Estimated by a model fitted to DFT

Within ML-estimated r²SCAN+rVV10, the interface between Ce (001) and B-terminated Mo2B (001) (remark: this method has passed no lab check, and failed one on pairs that react) is found to have a separation work of 3.64 J m⁻². Within ML-estimated r²SCAN+rVV10, P63/mcm Ti5Si3(10-11) on P6/mmm HfB2(10-11) is found to have an ideal work of separation (W_sep) of 3.68 J m⁻². Within ML-estimated r²SCAN+rVV10, P6222 NbGe2(0001) on P63/mmc Nb2GaC(0001) is found to have an ideal work of separation (W_sep) of 4.63 J m⁻². Within ML-estimated r²SCAN+rVV10, the Im-3m W (100)/P42/mnm FeF2 (001) interface (remark: this method failed a lab check: work of separation) is found to have an ideal work of separation (W_sep) of 2.58 J m⁻². Within ML-estimated r²SCAN+rVV10, the Pm-3m TaIr3 (100)/R-3c LaCuO3 (01-12) interface is found to have an ideal work of separation (W_sep) of 5.94 J m⁻². Within ML-estimated r²SCAN+rVV10, P63/mmc Ta4AlC3(0001) on R32 Ni3S2(01-12) is found to have an ideal work of separation (W_sep) of 3.76 J m⁻². Within ML-estimated r²SCAN+rVV10, the interface between Li (110) and PtSi (111) (remark: this method has passed no lab check, and failed one on pairs that react) is found to have a separation work of 2.48 J m⁻². P2/c GdTaO4(010) on C2/c SrAl4O7(110) was studied in ML-estimated r²SCAN+rVV10, where its ideal work of separation (W_sep) equals 1.64 J m⁻². Within ML-estimated r²SCAN+rVV10, the Fd-3m SrPd2 (110)/Fm-3m ErAs (100) interface is found to have an ideal work of separation (W_sep) of 1.86 J m⁻². Within ML-estimated r²SCAN+rVV10, the Fm-3m Al (100)/P21/c TaON (100) interface (remark: this method failed a lab check: work of separation) is found to have an ideal work of separation (W_sep) of 1.58 J m⁻². the Fd-3m LuIr2 (110)/Pm-3m BaSnO3 (110) interface was studied in ML-estimated r²SCAN+rVV10 (remark: this method failed a lab check: work of separation), where its ideal work of separation (W_sep) equals 2.95 J m⁻². Within ML-estimated r²SCAN+rVV10, CuPd(110) on C-ended WC(0001) (tungsten carbide structure) (remark: this method has passed no lab check, and failed one on pairs that react) is found to have a separation work of 4.38 J m⁻².